None of the values below was calculated or measured; each is a machine-learned estimate of what the named method would yield. Some random noise has been added.

For an interface between a-Hf2La2O7 and Si (001) containing the Fe_i defect (remark: an idealized interface; a learned potential made the glass), ML-estimated r²SCAN gives the segregation energy (dopant energy at the best interface site minus that inside the semiconductor) as 0.07 eV.
The ML-estimated HSE number for the binding energy (positive if they attract) (between neutral defects) of an Ag–F defect pair (Ag$_\text{i}$–F$_\text{i}$) in zinc-blende InP is 1.08 eV.
With exchange and correlation described by ML-estimated HSE, the incremental binding energy (separate cluster and interstitial minus the combined complex, all neutral) for the vacancy-dopant cluster Be3V in diamond-cubic Ge (Fd-3m) with interstitial Na attached is 2.5 eV.
For reference, the ML-estimated r²SCAN best-site segregation energy for Al on a host lattice site placed at the Hf3Ge2 (U3Si2 type)-on-Si (001) interface (remark: an idealized interface) is -1.5 eV.
Note that the ML-estimated r²SCAN work of separation (relaxed separated slabs minus the joined interface, per unit area, with the impurity on its preferred side) for Cd (0001) bonded to ZrO2 (101) (tetragonal zirconia structure) with 13.2 atoms of O per square nanometre in between (remark: not checked against measurements) is 0.1 J/m^2.
What does ML-estimated HSE give for the interstitial trapping energy (energy before capture minus energy after, neutral charge states throughout) of one Ta atom in an interstitial position bound to a single TeV defect in diamond-cubic germanium (Fd-3m)? 3.1 eV.
Here the work of separation for Ru (0001) in contact with TiO2 (110) (rutile structure) across an interface containing 2.6 O atoms per square nanometre (remark: this method failed a lab check: a work of adhesion's change between two substrates) is given by ML-estimated r²SCAN+rVV10 as 1.39 J/m^2.
If you need the binding energy Eb (> 0 is attractive) for neutral pair from neutral constituents for a vacancy of O next to Sb on Zr's site in monoclinic ZrO2 (P21/c), ML-estimated HSE gives 1.1 eV.
We report the ML-estimated HSE complex binding energy (positive if bound) for neutral pair from neutral constituents for a Sr vacancy paired with Sn at the Sr position (VSr–SnSr) in tetragonal SrTiO3 (I4/mcm, No. 140) as 2.4 eV.
System: a layer of Sb (0001) on a substrate of SrF2 (111) (fluorite type) with 7.0e14 atoms/cm² of Cr sandwiched between them (remark: not checked against measurements); functional: ML-estimated r²SCAN; work of separation (relaxed, with the impurity staying on whichever surface gives the lower energy): about 0.6 J/m^2.
The binding energy of the complex (neutral pair from neutral constituents, energy cost of separating the pair) for the vacancy–Fe complex (V_O–Fe_In) in bixbyite In2O3, according to ML-estimated HSE, is 0.7 eV.
Modelling a defect pair of Ge on the In site and La on the In site in InGaZnO4 (IGZO) (P2/m, No. 10, alloy in an ordered configuration) with ML-estimated HSE, one finds that the binding energy E_b for neutral defects (positive if bound) is 1.1 eV.
